Cu(100)/monolayer SnS2 junction by ML-r2SCAN+rVV10 => ideal work of separation (unrelaxed) 3.89 J/m2
WSi2(110)/monolayer GeS junction by ML-r2SCAN+rVV10 => ideal work of separation (unrelaxed) 1.59 J/m2
Nb(110)/monolayer BiOBr junction by ML-r2SCAN+rVV10 => ideal work of separation (unrelaxed) 0.72 J/m2
Rh(110)/monolayer BiOCl junction by ML-r2SCAN+rVV10 => ideal work of separation (unrelaxed) 0.87 J/m2
TiN(100)/monolayer SnS junction by ML-r2SCAN+rVV10 => ideal work of separation (unrelaxed) 0.74 J/m2
Ir(111)/monolayer MoSSe (Se side down) junction by ML-r2SCAN+rVV10 => ideal work of separation (unrelaxed) 1.17 J/m2
Au(111)/monolayer α-In2Se3 (tetrahedral In down) junction by ML-r2SCAN+rVV10 => ideal work of separation (unrelaxed) 0.51 J/m2
As(01-12)/monolayer TiS3 junction by ML-r2SCAN+rVV10 => ideal work of separation (unrelaxed) 0.37 J/m2